Estimates, from a fitted model

Columns: ML-estimated formation enthalpy [eV atom⁻¹]; ML-estimated Young's modulus [GPa]; ML-estimated thermal conductivity [W m⁻¹ K⁻¹]
C2/c GeSn2 0.01, 68, 6.5
Sn3Eu4 -0.81, 54, 1.06
Co2ZrGe -0.60, 210, 17.7
NaAlCs2CO5 -2.34, 52, 0.98
AgCeCs2Cl6 -2.21, 26, 0.52
SeAl -0.98, 45, 14.3
YbGa3 -0.47, 100, 29.9
Ga6GeTe5 -0.44, 51, 2.38
P2_1/c TbOF -4.22, 170, 4.65
Fe5Nd9O21 -3.05, 160, 4.13
Sn0.99Pb0.01 -0.04, 52, 46.4
TeH8Se8 -0.07, 16, 0.96
Mn2Ag 0.04, 120, 35.7
MoGe4 -0.09, 230, 11.2
NaSiNO -1.97, 160, 7.2
europium(III) bromide -2.03, 29, 1.14
RbLa3NiTe3Br6 -1.79, 32, 0.54
BaTeF4 -2.92, 40, 1.10
cesium selenide (Pnma) -1.32, 15, 0.68
Mo1.76Pt2.24 -0.30, 360, 22.7
ReKS4 -0.67, 21, 1.99
AlBe12 -0.04, 280, 99
PdAl3 -0.52, 150, 42.6
cesium tetrachloroaurate -1.09, 13, 0.69
Na6Ca3V4O12 -2.54, 150, 3.91
Pd21Ir8 0.09, 220, 71
R-3m CsHoO2 -3.00, 120, 2.13
IrRb4O4 -1.39, 37, 1.16
Cd0.98Co0.02O -1.32, 120, 6.4
Na5Te3 -1.01, 29, 1.32
Fe3Cl7 -1.15, 32, 2.55
Fm-3m TiGeIr2 -0.68, 200, 6.7